Approximate values: calculated results with some random noise added.

For the grain boundary segregation energy per defect for a Σ5(310) grain boundary in Mo with O in hole 1 and C in hole 3 and C for its tight atom, the approximate DFT (r2SCAN) value is about -1.70 eV.
Density functional theory with approximate DFT (r2SCAN) puts the complex binding energy for N(O)[-] + V(Ga)[3-] → (N(O)-V(Ga))[4-] (energy cost of separating the pair) for the N(O)-V(Ga) associate in monoclinic gallium(III) oxide (remark: N_O–v_Ga(-4) may not be converged; N_O–v_Ga can rearrange into a lower defect; v_Ga can rearrange into a lower defect) at about -0.88 eV.
Property: work of separation; system: tetragonal hafnium oxide (001) with a silica(001) (P41212) overlayer; approximate r2SCAN+rVV10 value: 2.55 J/m².
At the approximate DFT (r2SCAN) level, the band offset shift (AlN − GaN) for Sc in place of Al or Ga at the interface of AlN on GaN(0001) (2.85×10¹⁴ per cm²) is about -0.01 eV.
The approximate DFT (r2SCAN) result for the grain boundary segregation energy per defect of the Ru grain boundary on (31-40) with its tightly packed Ru atom replaced by O is about -1.0 eV.
The approximate r2SCAN with HSE06 band edges electron Schottky barrier for zirconium disilicide on top of silicon(110), with interfacial As (remark: this method failed its lab check) is 0.55 eV.
For orthorhombic lead zirconate (001)/cubic aluminum phosphide (100), we find the approximate r2SCAN+rVV10 with HSE06 band edges CBO (PbZrO3 relative to AlP) to be about -0.6 eV.
For migration of the Si interstitial in hexagonal lanthana (P-3m1, net charge +4) (remark: The lowest form's or the saddle's largest moves, in the smaller cell and then in HSE06, add up to over 0.8 Å, so HSE06's value is less sure), approximate hybrid DFT (HSE06) gives the E_m in the (0 0 1) plane as about 2.23 eV.
The approximate DFT (r2SCAN) functional places the rigid work of separation for a crystalline scandium gate on a-ZrO2, with 2 interfacial O atoms per nm² (remark: a learned potential made the glass) at about 4.9 J/m².
For the Ga(Al)-Zn(Al) associate in wurtzite aluminum nitride (P63mc), the approximate hybrid DFT (HSE06) (+/0) CTL above the VBM is 0.27 eV.
Using approximate HSE06 + spin-orbit coupling, we find that the ΔSBH for electrons for Ga-doped a-Ti0.62(Si,Ge)0.38/Si0.5Ge0.5 contact sample 3 (dopant on Si site 1, layer 3, neighbors: 4 Si) is 0.45 eV.
